| Crystal | Space group | Functional | Result |
|---|---|---|---|
| Al3Te5 | P1 | ML-r2SCAN and r2SCAN+rVV10 | reflectance below the gap 0.214 |
| hexagonal ZrFe5Ge (zirconium iron germanide) | P6_3/mmc, hexagonal | ML-r2SCAN meta-GGA | elastic constant (C13) 88 GPa |